{"compound": "Pm-3m SrTiO3 (110) grown on P4_32_12 Cu2S (101)", "method": "ML-r2SCAN+rVV10", "remark": "this method failed a lab check", "work of separation W_sep [J/m2]": 0.8}
{"compound": "P4/mmm CuAu (110) grown on C2/c Y2GeO5 (10-1)", "method": "ML-r2SCAN+rVV10", "remark": "this method failed a lab check", "work of separation W_sep [J/m2]": 0.9}
{"compound": "P63mc ZnO(10-10) on Pnma CaZrO3(010)", "method": "ML-r2SCAN+rVV10", "remark": "this method failed a lab check", "work of separation W_sep [J/m2]": 1.9}
{"compound": "R3m NiS (11-20) grown on F-43m BAs (111)A, lattice match 4", "method": "ML-r2SCAN+rVV10", "remark": "this method failed a lab check", "work of separation W_sep [J/m2]": 1.9}
{"compound": "Pnma Sr3SiO (010) grown on Pm-3m CuAu3 (110)", "method": "ML-r2SCAN+rVV10", "remark": "this method failed a lab check", "work of separation W_sep [J/m2]": 2.2}
{"compound": "C2/c V2Se9(110) on Fm-3m Pd(111)", "method": "ML-r2SCAN+rVV10", "remark": "this method failed a lab check", "work of separation W_sep [J/m2]": 1.9}
{"compound": "Pm-3m Ca3SnO (110) grown on P4_2/mnm Bi2MgO6 (110)", "method": "ML-r2SCAN+rVV10", "remark": "this method failed a lab check", "work of separation W_sep [J/m2]": 3.9}
{"compound": "F-43m AlSb (111)B grown on Cmcm Zr3AlN (001)", "method": "ML-r2SCAN+rVV10", "remark": "this method failed a lab check", "work of separation W_sep [J/m2]": 2.3}
{"compound": "Pm-3m TmAu (110) grown on Fm-3m ZrO2 (110)", "method": "ML-r2SCAN+rVV10", "remark": "this method failed a lab check", "work of separation W_sep [J/m2]": 2.3}
{"compound": "P4_2/mnm ZnF2 (100) grown on Ia-3 In2O3 (100)", "method": "ML-r2SCAN+rVV10", "remark": "this method failed a lab check", "work of separation W_sep [J/m2]": 1.3}
{"compound": "P-4m2 AlInAs2 (100) [zincblende (110)] grown on R-3m KHoS2 (0001)", "method": "ML-r2SCAN+rVV10", "remark": "this method failed a lab check", "work of separation W_sep [J/m2]": 0.2}
{"compound": "Fm-3m LiI(100) on I-4 ZnGa2Te4(001), fit 3", "method": "ML-r2SCAN+rVV10", "remark": "this method failed a lab check", "work of separation W_sep [J/m2]": 0.4}